Surrogate-model predictions (not simulated directly):

Q: What does ML-r2SCAN, quasi-harmonic to first order give for HfO₆Pt₂ in P4₂/mnm?
A: The direction-averaged linear expansion coefficient αL(300 K) computed with the r2SCAN functional is 2.5 ppm/K.

Task: estimate the ML-DFT (r2SCAN) result for ordered La₃In₀.₅Ga₀.₅Pt₈ in Immm.
Answer: average linear thermal expansion coefficient at 300 K 10.2 ppm/K

Task: estimate the ML-DFT (r2SCAN) result for BiSbSe₇V₇ in I4₁md.
Answer: average linear thermal expansion coefficient at 300 K 11.7 ppm/K

Task: estimate the ML-r2SCAN, quasi-harmonic to first order result for HfTiC in P1.
Answer: direction-averaged linear expansion coefficient αL(300 K) computed with the r2SCAN functional 5.6 ppm/K

Q: What does ML-DFT (r2SCAN) give for chalcopyrite-type BeP₂Si?
A: The average linear thermal expansion coefficient at 300 K is 4.3 ppm/K.

Q: What does ML-DFT (r2SCAN) give for Mn₃Si₄ in Immm?
A: The average linear thermal expansion coefficient at 300 K is 9.8 ppm/K.

Task: estimate the ML-r2SCAN, quasi-harmonic to first order result for Ba₃O₈Sb₂ in R3̄m.
Answer: direction-averaged linear expansion coefficient αL(300 K) computed with the r2SCAN functional 15.8 ppm/K

Task: estimate the ML-DFT (r2SCAN) result for GaTi₃ in Pm3̄m.
Answer: average linear thermal expansion coefficient at 300 K 9.0 ppm/K

Q: What does ML-r2SCAN, quasi-harmonic to first order give for AgBPd₂Pt in P4/mmm?
A: The direction-averaged linear expansion coefficient αL(300 K) computed with the r2SCAN functional is 11.2 ppm/K.

Task: estimate the ML-r2SCAN, quasi-harmonic to first order result for BaO₃Tl in Pm3̄m.
Answer: direction-averaged linear expansion coefficient αL(300 K) computed with the r2SCAN functional 19.1 ppm/K

Task: estimate the ML-r2SCAN, quasi-harmonic to first order result for As₄Sc₃ in I4/mmm.
Answer: direction-averaged linear expansion coefficient αL(300 K) computed with the r2SCAN functional 12.9 ppm/K

Task: estimate the ML-DFT (r2SCAN) result for Ca₂H₄Rh₅ in Fmmm.
Answer: average linear thermal expansion coefficient at 300 K 11.3 ppm/K

Q: What does ML-DFT (r2SCAN) give for Ba₆Cs₂Cu₂Si₉ in Pmc2₁?
A: The average linear thermal expansion coefficient at 300 K is 15.8 ppm/K.

Q: What does ML-DFT (r2SCAN) give for NbSb₄V in Cm?
A: The average linear thermal expansion coefficient at 300 K is 10.1 ppm/K.

Q: What does ML-r2SCAN, quasi-harmonic to first order give for Ag₅Al₅Sr₂ in Amm2?
A: The direction-averaged linear expansion coefficient αL(300 K) computed with the r2SCAN functional is 15.9 ppm/K.

Q: What does ML-r2SCAN, quasi-harmonic to first order give for Co4Sn5 in Pnma?
A: The direction-averaged linear expansion coefficient αL(300 K) computed with the r2SCAN functional is 13.9 ppm/K.